Estimates, from a fitted model

ML-estimated average volume per atom [Å³]:
Sr₀.₈₅Ca₀.₁₅O: 16.5
LiBaP₃S₉: 24
Co3PH4Se8: 18.8
Ce₄Ir₀.₇Ni₀.₃Cd: 28
Mn4SiTeC7Cl2: 16.7
Lu2S2O (P21/c): 18.4
AgH₅N₂O₄: 10.1
SrBeF4: 12.6
(OH₄)₂NaFeF₆: 9.4
Li3Zr2P5S18: 23
La₂HgO₄: 17.2
LiY3O: 22
BaCaLa₂O₅: 16.9
EuCu₆: 15.0
Cs₂Ba₂B₈O₁₅: 14.2
Sr₂GaCO₃F₅: 13.1
VH₆C₂NSe₃: 13.7
ZnCu₃H₆F₂S₆: 13.8
Na₂Cu₃H₈Se₃.₆Te₀.₄O₁₆: 11.4
PbICl₂: 31
SrHo₄Fe₂O₁₀: 12.6
Ag₅As₃O₁₀: 13.9
CaSnPd: 22
Ag₂Te₆H₃SeO₄F: 19.3